Task: estimate the ML-r2SCAN+rVV10 result for tetragonal Cs₃Eu₂F₂Br₅ in I4/mmm, No. 139.
Answer: distance to the next valence band of its spin 0.00 eV

Task: estimate the ML-r2SCAN+rVV10 result for hexagonal GeCeH₂Br₄ in P6₃/mmc, No. 194.
Answer: distance to the next valence band of its spin 0.09 eV

Task: estimate the ML-r²SCAN result for NiCd3Cr8S16 in R3m.
Answer: distance to the next valence band of its spin 0.01 eV

Task: estimate the ML-r²SCAN result for monoclinic Ba₂₀IrV₁₁O₄₈ in Pm, No. 6.
Answer: distance to the next valence band of its spin 0.02 eV

Q: What does ML-r²SCAN give for K3Eu3As2P4S21 in Cc?
A: The distance to the next valence band of its spin is 0.00 eV.

Task: estimate the ML-r2SCAN+U result for monoclinic NaCr(WO₄)₂ in C2/m, No. 12.
Answer: distance to the next valence band of its spin 0.10 eV

Task: estimate the ML-r2SCAN+rVV10 result for trigonal Cs₂NpF₆ in P-3, No. 147.
Answer: distance to the next valence band of its spin 0.00 eV

Task: estimate the ML-r²SCAN result for orthorhombic Na₆Hf₃Fe₂N₈ in Ibam, No. 72.
Answer: distance to the next valence band of its spin 0.03 eV

Q: What does ML-r2SCAN+U give for tetragonal Ba₂MnMoO₆ in I4/mmm, No. 139?
A: The distance to the next valence band of its spin is 0.28 eV.

Q: What does ML-r2SCAN+rVV10 give for monoclinic AgCu(NH₃)₄(OCN)₃ in C2/m, No. 12?
A: The distance to the next valence band of its spin is 0.36 eV.

Q: What does ML-r2SCAN+U give for Ce3CI5 in P-1?
A: The distance to the next valence band of its spin is 0.04 eV.

Task: estimate the ML-r²SCAN result for rhombohedral RuRhF₆ in R-3, No. 148.
Answer: distance to the next valence band of its spin 0.02 eV

Q: What does ML-r²SCAN give for triclinic LiSb₂IrO₆ in P-1, No. 2?
A: The distance to the next valence band of its spin is 0.16 eV.

Q: What does ML-r²SCAN give for monoclinic NaCr₃Se₅ in C2/m, No. 12?
A: The distance to the next valence band of its spin is 0.06 eV.

Q: What does ML-r2SCAN+U give for Ta4TiNbVMoO16 in P-1?
A: The distance to the next valence band of its spin is 0.09 eV.

Q: What does ML-r2SCAN+rVV10 give for triclinic B₁₀H₈MnN₁₄ in P-1, No. 2?
A: The distance to the next valence band of its spin is 0.21 eV.

Q: What does ML-r2SCAN+U give for monoclinic MnCr(PO₄)₂ in P2₁/m, No. 11?
A: The distance to the next valence band of its spin is 0.03 eV.

Q: What does ML-r2SCAN+rVV10 give for rhombohedral Rb₂Mg₉Cr₃Bi₃H₄S₂₄ in R3m, No. 160?
A: The distance to the next valence band of its spin is 0.02 eV.

Task: estimate the ML-r2SCAN+U result for MnInTaF6 in C2/c.
Answer: distance to the next valence band of its spin 0.01 eV

Q: What does ML-r²SCAN give for monoclinic EuSi(PO₄)₂ in C2/m, No. 12?
A: The distance to the next valence band of its spin is 0.00 eV.

Q: What does ML-r²SCAN give for Gd2Si2O7 in P41212?
A: The distance to the next valence band of its spin is 0.00 eV.

Task: estimate the ML-r²SCAN result for tetragonal LiCu₂AmF₈ in I422, No. 97.
Answer: distance to the next valence band of its spin 0.00 eV

Q: What does ML-r²SCAN give for rhombohedral RbScOsH₆ in R3, No. 146?
A: The distance to the next valence band of its spin is 0.01 eV.

Q: What does ML-r2SCAN+U give for orthorhombic LiV₂S₅ in Pnma, No. 62?
A: The distance to the next valence band of its spin is 0.00 eV.